1. Pt5Bi (C2/m): ML-r²SCAN absorptive part ε2 of the interband dielectric function averaged from 800 to 2500 nm 61.4
2. hexagonal AlSb (P63mc, no. 186), substitutional carbon on the antimony site (CSb), in the growth that favours it most: ML-r²SCAN+rVV10 with HSE06 band edges (remark: further charges may be stable) defect formation energy at the valence band maximum (q = 0) 2.20 eV
3. orthorhombic CuGe2N3 (Imm2, no. 44): ML-r²SCAN interband ε2 at 1.25 eV 2.62
4. trigonal Ti3Nb2AlNi2 (P-3m1, no. 164): ML-r²SCAN reflectivity at 633 nm 58.3 %
5. orthorhombic MgZrPt4 (Cmmm, no. 65): ML-r²SCAN Debye temperature θD 297 K
6. orthorhombic Ca8Sc8Pt15 (P212121, no. 19): ML-r²SCAN interband ε2 at 1 eV 40.4
7. tetragonal BeSnP2 (I-42d, no. 122), substitutional antimony on the tin site (SbSn): ML-r²SCAN with HSE06 band edges (remark: further charges may be stable) charge-state transition level (+/0) under the CBM 0.30 eV
8. tetragonal SrAl4CuAg2Pd6 (P4/mmm, no. 123): ML-r²SCAN interband ε2 at 5 eV 4.68
9. hexagonal NaZnPO4 (P63, no. 173): ML-r²SCAN rate of change of the band gap with pressure 45 meV/GPa
10. SrPd2 (111) (Fd-3m)/PdAs2 (111) (Pa-3) interface: ML-r²SCAN+rVV10 work function difference (film minus the substrate) -1.90 eV
11. tetragonal RaTiN2 (I41/amd, no. 141): ML-r²SCAN effective mass of conduction electrons within the a–b plane 0.36 m0
12. hexagonal Ta4SnC2Sb (P-6m2, no. 187): ML-r²SCAN lowest volume plasmon energy Ep 20.4 eV
13. Ag2TeSe2S (Cc), at 300 K: ML-r²SCAN+rVV10 phonon frequency below which 50% of the heat is carried 20.4 cm-1
14. monoclinic GaTi15O32 (C2, no. 5): ML-r²SCAN Young's modulus of elasticity 194 GPa
15. orthorhombic ordered Ba0.5Sr0.5Si (Pmc21, no. 26): ML-r²SCAN solar absorptance of an opaque sample 60.3 %
16. rhombohedral Li3SrOsN3 (R-3, no. 148): ML-r²SCAN shifted to the HSE06 gap energy at which direct absorption first reaches 1 per micrometre 1.30 eV
17. ScSnMoO6 (P42nm), at 300 K: ML-r²SCAN+U percent of heat-carrying phonon scattering due to four-phonon processes 3.56
18. hexagonal Ti4Sb3Te (P63/mmc, no. 194): ML-r²SCAN absorptive part ε2 of the interband dielectric function averaged from 800 to 2500 nm 32.1
19. tetragonal LaYSb6 (P4/mmm, no. 123): ML-r²SCAN interband ε2 at 5 eV 6.53
20. hexagonal Au2GaPt3 (P63/mmc, no. 194): ML-r²SCAN second-order elastic constant C13 153 GPa
21. Y3Pd2AlIn3 (P-62m): ML-r²SCAN reflectivity at 650 nm 58.3 %
22. rhombohedral YMg5CdInSe5S4 (R3m, no. 160): ML-r²SCAN Debye velocity 2.60 km/s
23. rhombohedral Mg3Au3Al (R-3m, no. 166): ML-r²SCAN volume-normalised absorption cross-section of a small spherical particle in water over 700–1350 nm 3.07 μm²/μm³
24. monoclinic In4Ag4Te3Se2S3 (P21, no. 4): ML-r²SCAN+rVV10 and r²SCAN mean polar LO phonon energy 21.5 meV
25. tetragonal La8Rh5In (I-4, no. 82): ML-r²SCAN second-order elastic constant C12 41 GPa
26. rhombohedral ZnTi3(SSe4)6 (R3, no. 146): ML-r²SCAN Debye velocity 1.69 km/s
27. monoclinic C12H13CdAsO6S2 (P21, no. 4): ML-r²SCAN with spin–orbit coupling CB spin splitting 0.1 meV
28. tetragonal Rb3MnH5 (I4/mcm, no. 140): ML-r²SCAN second-order elastic constant C12 6 GPa
29. tetragonal Tb2Ti2O5S2 (I4/mmm, no. 139), substitutional fluorine on the sulfur site (FS), in the growth that favours it most: ML-r²SCAN with HSE06 band edges (remark: further charges may be stable) defect formation energy at the valence band maximum (q = +1) -1.46 eV
30. Zn0.625Mg0.375O/Zn0.875Mg0.125O heterojunction, pseudomorphic on ZnO(0001): ML-HSE06 with spin–orbit coupling estimated band gap of the first layer 3.34 eV
31. orthorhombic Ca4Ga11Co4Mo3C11 (Cmcm, no. 63): ML-r²SCAN second-order elastic constant C13 66 GPa
32. orthorhombic CaLaIr2Ga (Imm2, no. 44): ML-r²SCAN daylight transmission at 10 nm thickness 31.6 %